compound, space group, system, method, remark, result
glassy La-doped GeO2 (5 cation % La), -, -, ML-HSE06, a learned potential made the glass, predicted band gap including tail states 4.78 eV
BaNiO5Y2, Immm, -, ML-r2SCAN+U, -, E_f -3.15 eV/atom
CoSi2 (111) covered by Pt (111), -, -, ML-r2SCAN+rVV10, this method failed a lab check, work of interfacial separation per unit area 4.25 J/m²
Ca3GeS4, Fm-3m, interstitial S, ML-DD-RSH-CAM, further charges may be stable, donor level (0/1+) above Ev 0.43 eV
DyScAsPt10Se, P4/mmm, -, ML-r2SCAN, -, G-modulus 56 GPa
AcLa2O8Pu(011) surface, P2/m, -, ML-r2SCAN, -, ionization energy 5.85 eV
Pd, -, single aluminum impurity atom, ML-r2SCAN, -, E_sol relative to the pure solute element -2.68 eV
CdIn2S2Se2, R-3m, -, ML-HSE06, -, electronic dielectric constant 6.15
AlO3Ti6(11-20) surface, R-3m, -, ML-r2SCAN, -, work function φ 3.51 eV
glassy Ca22.3P17.5O48.8N11.4, -, -, ML-r2SCAN+rVV10, a learned potential made the glass, dens. 3.05 g/cm^3
CF2Ga2, P-3m1, C_{i}, ML-HSE06, further charges may be stable, acceptor ionization energy (1-/0) 2.35 eV
AlF3 (11−20) covered by RuAl (110), -, -, ML-r2SCAN+rVV10 with HSE06 band edges, -, φBn 2.05 eV
monoclinic TiS3 (001) on cubic GaN (110), -, -, ML-r2SCAN+rVV10, this method failed a lab check, interface separation energy 0.45 J/m²
glassy Zr20.6Hf13.6Mg4.7O37.3N23.8, -, -, ML-r2SCAN+rVV10, a learned potential made the glass, Young's modulus 150 GPa
Au solute in Ni at 700 K, -, -, ML-r2SCAN, -, free energy of solute segregation to grain boundaries -0.60 eV
Pt3Ba on amorphous Al2O3 with 4.5 O/nm² between them, -, -, ML-r2SCAN, a learned potential made the glass, work of separation W_sep without relaxation 1.97 J/m²
HO2Tl(02-21) surface, R3m, -, ML-r2SCAN, -, ionization energy 6.46 eV
glassy Ta-Hf-Al-O (cation ratio Ta:Hf:Al = 39:34:27), -, -, ML-r2SCAN with HSE06's shift, a learned potential made the glass; this method failed a lab check, predicted Tauc band gap 4.91 eV
amorphous SiO2/HfO2 with an oxide layer of 75% Sr and 25% P, -, -, ML-r2SCAN, a learned potential made the glass; this method failed a lab check; the HfO2 is largely crystalline, change in threshold voltage -0.944 V
C14H18V4O2Se2Tl, C2, -, ML-r2SCAN+rVV10, -, E_f -0.29 eV/atom
F in Cu at 650 K, -, -, ML-r2SCAN, -, free energy of solute segregation to grain boundaries -0.93 eV
CoCu4La2NiV8, P-6m2, -, ML-r2SCAN, -, plasma frequency 2.09 eV
HfPt2Sc3, Pmc21, -, ML-r2SCAN, -, plasma frequency 2.11 eV
MgP2Sn(110) surface, I-42d, from the bulk band edges, ML-HSE06, -, ionization energy 5.83 eV